{"formula": "GaAs0.75P0.25/In0.5Al0.3125Ga0.1875P on GaAs(001)", "xc": "ML-HSE06+SOC", "remark": "this method failed a lab check", "band offset VBM(GaAs0.75P0.25) − VBM(In0.5Al0.3125Ga0.1875P) [eV]": 0.58}
{"formula": "CdS/Ge0.90625Sn0.09375 on InAs0.375P0.625(001)", "xc": "ML-HSE06+SOC", "remark": "this method failed a lab check", "band offset VBM(CdS) − VBM(Ge0.90625Sn0.09375) [eV]": -1.91}
{"formula": "GaAs0.375Sb0.625/Al0.8125Ga0.1875As on GaAs(001)", "xc": "ML-HSE06+SOC", "remark": "this method failed a lab check", "band offset VBM(GaAs0.375Sb0.625) − VBM(Al0.8125Ga0.1875As) [eV]": 1.30}
{"formula": "InGaAs (In fraction 0.5625)/In0.5Al0.375Ga0.125As heterojunction, coherently strained to (001)-oriented Al0.5Ga0.5Sb", "xc": "ML-HSE06+SOC", "remark": "this method failed a lab check", "band offset VBM(In0.5625Ga0.4375As) − VBM(In0.5Al0.375Ga0.125As) [eV]": 0.17}